Estimated by a model fitted to DFT

Pd2Si(0001)/Al5C3N(0001) / estimated r2SCAN+rVV10 (remark: this method failed a lab check: work of separation) / ideal work of separation 2 J m-2
InSb(110)/HfS3(001) / estimated r2SCAN+rVV10 / ideal work of separation 0.22 J m-2
Ir(110)/ZrTe5(021) / estimated r2SCAN+rVV10 / ideal work of separation 2.53 J m-2
Os(0001)/CaH2(011) / estimated r2SCAN+rVV10 (remark: this method failed a lab check: work of separation) / ideal work of separation 2.26 J m-2
V(110) in contact with rock salt-type HfC(001) / estimated r2SCAN+rVV10 (remark: this method has passed no lab check, and failed one on pairs that react) / ideal work of separation 3.84 J m-2
SnF4(001)/KH(100) / estimated r2SCAN+rVV10 / ideal work of separation 0.46 J m-2
HfMo2(111)/MgAu(111) / estimated r2SCAN+rVV10 / ideal work of separation 3.17 J m-2
I-42d ZnCN2(110) on C2/m AlWO4(20-1) / estimated r2SCAN+rVV10 / ideal work of separation 1.02 J m-2
ThRh3(110)/SrTiO3(110) / estimated r2SCAN+rVV10 (remark: this method failed a lab check: work of separation) / ideal work of separation 2.13 J m-2
CuMnAs(001)/TbTe(100) / estimated r2SCAN+rVV10 / ideal work of separation 1.75 J m-2
cubic GeTe(100)/MgAl2C2(0001) / estimated r2SCAN+rVV10 / ideal work of separation 0.88 J m-2
cubic TaN(100)/LaGa2(10-11) / estimated r2SCAN+rVV10 / ideal work of separation 1.73 J m-2
Au(100)/Mo2N(001) / estimated r2SCAN+rVV10 / ideal work of separation 2.96 J m-2
AlB2-type YSi2(11-20)/K2PdCl4(100) / estimated r2SCAN+rVV10 (remark: this method failed a lab check: work of separation) / ideal work of separation 0.4 J m-2
Nb2B3(010)/WP2(021) / estimated r2SCAN+rVV10 / ideal work of separation 3.92 J m-2
Sc5Ge3(10-10)/Pt2Si3(10-10) / estimated r2SCAN+rVV10 / ideal work of separation 3.06 J m-2